Surrogate-model predictions

{"compound": "Pm-3n V3Ge(111) on P-6c2 BaTiSi3O9(0001)", "method": "surrogate r2SCAN+rVV10", "remark": "this method failed a lab check: work of separation", "work of separation [J/m^2]": 2.12}